| crystal | method | unrelaxed W<sub>sep</sub> [J/m^2] |
|---|---|---|
| Au(110)–1L-ZrS<sub>3</sub> interface | ML-r2SCAN+rVV10 | 0.71 |
| Mo(110)–1L-MoTe<sub>2</sub> interface | ML-r2SCAN+rVV10 | 1.59 |